Estimated by a model fitted to DFT

| crystal | theory | remark | result |
|---|---|---|---|
| film of L12 ScRh3(100) on trigonal CaI2(0001) | ML-estimated r2SCAN+rVV10 | this method failed a lab check: work of separation | work of separation (WoS) 0.6 J/m² |
| film of orthorhombic MgSiN2(100) on tetragonal Sr4P2O(001) | ML-estimated r2SCAN+rVV10 | - | work of separation (WoS) 1.7 J/m² |
| film of cubic ScSe(100) on CrB-type NiB(010) | ML-estimated r2SCAN+rVV10 | - | work of separation (WoS) 1.7 J/m² |
| Ce(001)/Ta-ended TaB2(0001) stack | ML-estimated r2SCAN+rVV10 | this method has passed no lab check, and failed one on pairs that react | interfacial cleavage energy 3.5 J/m² |
| film of tetragonal V8N(110) on rock-salt MgO(100) | ML-estimated r2SCAN+rVV10 | this method failed a lab check: work of separation | work of separation (WoS) 2.1 J/m² |
| Im-3m Nb(100) on I41/amd WB(001) | ML-estimated r2SCAN+rVV10 | - | work of separation (WoS) 4.7 J/m² |
| film of hexagonal Nb4AlC3(0001) on hexagonal MoC(11-20) | ML-estimated r2SCAN+rVV10 | - | work of separation (WoS) 4.7 J/m² |
| film of fcc Pb(110) on orthorhombic MgSiN2(010) | ML-estimated r2SCAN+rVV10 | this method failed a lab check: work of separation | work of separation (WoS) 0.8 J/m² |